Learned estimates of DFT results for possibly hypothetical materials (not calculations)

crystal	space group	case	method	remark	result
Ba in the W matrix (T = 600 K)	-	-	ML-r2SCAN	-	free energy of segregation to grain boundaries -3.1 eV
cubic Tl3VS4 (thallium vanadium sulfide)	No. 217	interstitial S diffusion, path: the easiest	ML-HSE06 on a learned potential's paths	-	migration barrier 0.5 eV
YCrO3(110) on a NdBO3(101) substrate	-	-	ML-r2SCAN+rVV10 with HSE06 band edges	4f levels left out	valence offset (film less substrate) 1.3 eV
hexagonal tungsten bronze-type AlF3	-	interstitial H atom	ML-HSE06	further charges may be stable	transition level above valence band (0/-1) 7.6 eV
amorphous Hf61Ge25Al14 oxynitride with 6% N	-	-	ML-r2SCAN	a learned potential made the glass	static dielectric constant 15
trigonal BiGaWO6 (bismuth gallium tungsten oxide)	No. 163	(0001) face	ML-r2SCAN	-	ionization energy 5.4 eV
amorphous Si22Sb20Se58	-	-	ML-r2SCAN	a learned potential made the glass	static dielectric constant 11
Hf(0001) on top of S-terminated Ti2SC(0001) (211 MAX type)	-	-	ML-r2SCAN+rVV10	this method failed a lab check	work of separation 3.7 J/m²